Machine-learning estimates for possibly hypothetical materials (not first-principles results).

rutile-type RuO2(110)/Ti(0001) interface by ML-r2SCAN+rVV10 (remark: this method failed a lab check) → interface separation energy 6.02 J/m^2
K(110) on CuAlO2(01−12) (delafossite structure) by ML-r2SCAN+rVV10 (remark: this method failed a lab check) → interface separation energy 0.58 J/m^2
Ga-terminated 211 MAX-type Ti2GaC(0001)/Be(0001) interface by ML-r2SCAN+rVV10 (remark: this method failed a lab check) → interface separation energy 2.63 J/m^2
Nb-terminated 211 MAX-type Nb2AlC(0001)/Sn(100) interface by ML-r2SCAN+rVV10 (remark: this method failed a lab check) → interface separation energy 3.38 J/m^2